ML estimates for materials that may not exist:

With ML-DD-RSH-CAM, we obtain for a S monovacancy (VS) in SrBSeS [Cc] (remark: further charges may be stable) a charge-state transition level (0/-) referenced to the VBM of 2.84 eV. With ML-r²SCAN+rVV10 with HSE06 band edges, we obtain for a NbC (100) contact to ML antimonene (remark: this method failed a lab check) an n-type barrier height of 0.43 eV. With ML-DFT (r2SCAN), we obtain for intermetallic CoIr$_{3}$ [I4/mmm] a K$_{0}$ of 319 GPa. With ML-r²SCAN+rVV10, we obtain for amorphous B47Mg22Al21Si10 oxide (remark: a learned potential made the glass) a formation energy relative to the pure elements of -2.82 eV atom⁻¹. With ML-DFT (r2SCAN), we obtain for the intermetallic Cu$_{2}$IrPt(10-14) surface [R-3m] a WF of 5.17 eV. With ML-PBEsol + spin-orbit coupling, we obtain for barium titanium selenide (BaTi$_{10}$Se$_{6}$) [P2/c] a room-temperature resistivity of 182 μΩ-cm. Calculations on K$_{2}$CaGe$_{2}$O$_{6}$ [Fdd2] with ML-DFT (r2SCAN) yield an electron band mass of 0.48 mₑ. With ML-r²SCAN+rVV10, we obtain for cubic Cu$_{3}$TaSe$_{4}$ (110) deposited on tetragonal CuGaS$_{2}$ (110) (remark: this method failed a lab check) a work of separation of 0.65 J/m^2. With ML-DFT (r2SCAN), we obtain for Ti(GeO3)2 [P21/c] an electron band mass of 1.60 mₑ. With ML-DFT (r2SCAN), we obtain for the intermetallic YCu$_{2}$Zn$_{3}$(0001) surface [P6/mmm] a WF of 4.22 eV. Calculations on apatite-type Sr$_{5}$(PO$_{4}$)$_{3}$Br (for T = 300 K) with ML-DFT (r2SCAN) yield a κ$_{L}$ (isotopically pure) of 1.18 W m-1 K-1. With ML-r²SCANh, we obtain for Ge$_{2}$SiN$_{4}$ [Imma] a predicted E$_{g}$ of 3.46 eV. Calculations on the H interstitial (H$_{i}$) in bismuth indium tin selenide (Bi$_{3}$InSn$_{2}$Se$_{8}$) [C2/m] (in the growth limit that most favours this defect) with ML-r²SCAN+rVV10 with HSE06 band edges (remark: further charges may be stable) yield a defect formation energy at mid-gap of 1.03 eV. Calculations on the BaTi$_{x}$Ge$_{1-x}$O$_{3}$ (x = 0.5)–PbTi$_{x}$Ge$_{1-x}$O$_{3}$ (x = 0.5) heterointerface on a (001) AgNbO$_{3}$ substrate with an ML model of a dielectric-dependent hybrid + spin-orbit coupling (remark: this method failed a lab check) yield a VBO (BaTi$_{0.5}$Ge$_{0.5}$O$_{3}$ − PbTi$_{0.5}$Ge$_{0.5}$O$_{3}$) of -0.99 eV. Calculations on Mg$_{3}$TeS$_{2}$ [Cmcm] with ML-r²SCAN+rVV10 yield a K$_{0}$ of 60 GPa. With ML-r²SCAN+U, we obtain for Mn$_{2}$AtCl$_{3}$ [P-3m1] an effective hole mass of 1.46 mₑ. With ML-r²SCAN+rVV10, we obtain for cubic ZnTe (110) deposited on orthorhombic Sr$_{2}$Ta$_{2}$O$_{7}$ (010) (remark: this method failed a lab check) a work of separation of 0.42 J/m^2. Calculations on Sb$_{2}$AsP [Pm] with ML-r²SCAN+rVV10 yield an intraband plasma frequency of 1.85 eV. Calculations on a-La$_{2}$O$_{3}$-Al$_{2}$O$_{3}$-SiO$_{2}$-B$_{2}$O$_{3}$ (26.1 mol% SiO$_{2}$, 22.6 mol% Al$_{2}$O$_{3}$ and 13 mol% B$_{2}$O$_{3}$, balance La$_{2}$O$_{3}$) with ML-r²SCAN with HSE06's shift (remark: a learned potential made the glass; this method failed a lab check) yield a predicted E$_{Tauc}$ of 6.06 eV. Calculations on monolayer BiOCl on Ir(100) with ML-r²SCAN+rVV10 with HSE06 band edges (remark: this method failed a lab check) yield an n-type barrier height of -0.01 eV. With ML-r²SCAN+rVV10, we obtain for a (100) slab of plutonium telluride (PuTe) [Fm-3m] a WF of 3.20 eV. Calculations on rubidium lithium plutonium oxide (Rb$_{4}$LiPu$_{3}$O$_{12}$) [Fmm2] with ML-DFT (r2SCAN) yield an effective hole mass of 7.1 mₑ. With ML-DFT (r2SCAN), we obtain for the (111) surface of Fe2Co4AlSi [P4/mmm] a WF of 4.38 eV. With ML-hybrid DFT (HSE06), we obtain for barium bismuth selenide (BaBi$_{2}$Se$_{4}$) [Pnma] a predicted E$_{g}$ of 1.53 eV.